Source of all values: a machine-learned model estimating the named method's output, not calculations or measurements. Some random noise has been added.

For the binding energy (positive if they attract) (between neutral defects) for a pair made of hydrogen substituting for oxygen and an interstitial gold atom in rutile (titanium(IV) oxide), the ML-HSE06 value is 2.0 eV.
Using ML-r2SCAN+rVV10, we find that the work of separation for the Mo(110)/Mo$_{2}$C(101) junction incorporating 3.5 atoms/nm² of P (remark: this method has passed no lab check, and failed one on pairs that react) is 4.0 J/m^2.
The ML-r²SCAN number for the interface segregation energy of the In_Si substitutional defect at an interface site in the Cd/Si(111) stack (remark: an idealized interface) is -1.35 eV.
Going by ML-HSE06, the trapping energy (energy released when the neutral cluster binds one more neutral interstitial) for an interstitial Nb atom added to a vacant site bordered by four As in substitutional positions in diamond-cubic Ge (Fd-3m) should be 1.9 eV.
Note on a vacancy of O next to Cd on Zn's site in wurtzite ZnO (P63mc): binding energy of the complex (positive means attraction) for neutral pair from neutral constituents with ML-HSE06 is 1.11 eV.
The ML-HSE06 association energy (energy released on pairing, with all species neutral) for one Zr atom adsorbed on the sheet immediately neighbouring Cl substituting for Se in monolayer MoSe$_{2}$ is 3.08 eV.
